Surrogate-model predictions

- 4H-SiC, O replacing C next to Ti replacing C (O$_\text{C}$–Ti$_\text{C}$): surrogate HSE06 hybrid DFT association energy (O$_\text{C}^{0}$ + Ti$_\text{C}^{-1}$ → (O$_\text{C}$-Ti$_\text{C}$)$^{-1}$, > 0 is attractive) 1.41 eV
- low quartz (SiO$_{2}$), As replacing O next to Ga replacing Si (As$_\text{O}$–Ga$_\text{Si}$): surrogate HSE06 hybrid DFT association energy (neutral defects, > 0 is attractive) 3.47 eV
- 2H-MoS$_{2}$ (P6$_{3}$/mmc), C replacing Mo next to Y replacing Mo (C$_\text{Mo}$–Y$_\text{Mo}$): ML-predicted HSE06 hybrid DFT (remark: shallow levels aren't counted) triple acceptor level (-2/-3) above E$_{v}$ 1.1 eV
- diamond-cubic Ge (Fd$\bar{3}$m), Bi substitutional next to a N substitutional (Bi$_\text{Ge}$–N$_\text{Ge}$): surrogate HSE06 hybrid DFT association energy (neutral defects, > 0 is attractive) 1.69 eV
- GaSb (F-43m), Ti migration by the vacancy mechanism, zinc-blende, on Ga's site, paired with a vacancy of Ga, charge +1: ML-predicted HSE06 hybrid DFT migration barrier 1.8 eV
- hexagonal La$_{2}$O$_{3}$ (P$\bar{3}$m1), interstitial Cu atom next to an interstitial Fe atom (Cu$_\text{i}$–Fe$_\text{i}$): ML-HSE06 hybrid DFT (remark: shallow levels aren't counted) transition level (+5/+4) above E$_{v}$ 1.32 eV
- ZrHfO$_{4}$ (Pc), La replacing Zr next to an interstitial C atom (La$_\text{Zr}$–C$_\text{i}$), modeled as an ordered alloy: ML-estimated HSE06 hybrid DFT association energy (La$_\text{Zr}^{-1}$ + C$_\text{i}^{0}$ → (La$_\text{Zr}$-C$_\text{i}$)$^{-1}$, > 0 is attractive) 0.48 eV
- 2H-AlN, P replacing Al next to Y replacing Al (P$_\text{Al}$–Y$_\text{Al}$): ML-estimated HSE06 hybrid DFT association energy (Fermi level at the valence band maximum, > 0 is attractive) 0.16 eV
- monoclinic ZrO$_{2}$ (P2$_{1}$/c), Y replacing Zr next to an O interstitial (Y$_\text{Zr}$–O$_\text{i}$): surrogate HSE06 hybrid DFT (remark: shallow levels aren't counted) transition level (+1/-1) above E$_{v}$ 1.24 eV
- HfSiO4 (I41/amd), Te migration by the interstitial mechanism, zircon-type, charge -2: ML-predicted HSE06 hybrid DFT migration barrier 0.69 eV
- o-HfO$_{2}$ (Pca2$_{1}$), interstitial F atom next to an interstitial vanadium atom: estimated HSE06 hybrid DFT (remark: shallow levels aren't counted) triple donor level (+3/+2) above E$_{v}$ 0.6 eV
- rocksalt TiN (Fm$\bar{3}$m), vacancy-assisted diffusion of substitutional Se on Ti sites: ML-estimated r2SCAN meta-GGA migration barrier 4.03 eV
- SrTiO3 (I4/mcm), Te migration by the interstitial mechanism, tetragonal, charge 0: surrogate r2SCAN meta-GGA migration barrier 1.18 eV
- bixbyite In$_{2}$O$_{3}$ (Ia$\bar{3}$), N replacing O next to an interstitial Li atom (N$_\text{O}$–Li$_\text{i}$): ML-predicted HSE06 hybrid DFT association energy (neutral defects, > 0 is attractive) 1.19 eV
- ZnGaInO$_{4}$ (P2/m), Zr replacing In next to an interstitial vanadium atom, modeled as an ordered alloy: ML-predicted HSE06 hybrid DFT association energy (Zr$_\text{In}^{+1}$ + vanadium$_\text{i}^{+3}$ → (Zr$_\text{In}$-vanadium$_\text{i}$)$^{+4}$, > 0 is attractive) -0.86 eV
- wurtzite GaN (P6$_{3}$mc), As replacing Ga next to a Ga vacancy defect (As$_\text{Ga}$–v$_\text{Ga}$): surrogate HSE06 hybrid DFT (remark: shallow levels aren't counted) double donor level (+2/+1) above E$_{v}$ 0.42 eV
- CdTe (F-43m), W migration by the interstitial mechanism, zinc-blende, charge +1: ML-r2SCAN meta-GGA migration barrier 0.87 eV
- fcc Au (Fm$\bar{3}$m), vacancy-assisted diffusion of substitutional vanadium on Au sites: ML-r2SCAN meta-GGA migration barrier 0.58 eV
- hexagonal BN (P6$_{3}$/mmc), La$_\text{i}$ migration, triply positive: ML-estimated r2SCAN meta-GGA migration barrier 0.85 eV
- θ-Al$_{2}$O$_{3}$ (C2/m), Mo$_\text{i}$ migration, triply positive: ML-estimated r2SCAN meta-GGA migration barrier 1.48 eV
- C-type Y$_{2}$O$_{3}$, Zn replacing Y next to an O interstitial (Zn$_\text{Y}$–O$_\text{i}$): estimated HSE06 hybrid DFT association energy (Zn$_\text{Y}^{-1}$ + O$_\text{i}^{0}$ → (Zn$_\text{Y}$-O$_\text{i}$)$^{-1}$, > 0 is attractive) 0.52 eV
- romarchite (SnO), Mg replacing Sn next to P replacing Sn (Mg$_\text{Sn}$–P$_\text{Sn}$): ML-predicted HSE06 hybrid DFT (remark: shallow levels aren't counted) transition level (+1/-1) above E$_{v}$ 0.3 eV
- C (Fd-3m), interstitial Co next to interstitial Ni: estimated HSE06 hybrid DFT association energy (Co$_\text{i}^{+1}$ + Ni$_\text{i}^{0}$ → (Co$_\text{i}$-Ni$_\text{i}$)$^{+1}$, > 0 is attractive) 0.65 eV
- MgO (Fm$\bar{3}$m), P replacing O next to an interstitial Mn atom (P$_\text{O}$–Mn$_\text{i}$): surrogate HSE06 hybrid DFT association energy (P$_\text{O}^{-1}$ + Mn$_\text{i}^{+1}$ → (P$_\text{O}$-Mn$_\text{i}$)$^{0}$, > 0 is attractive) 1.46 eV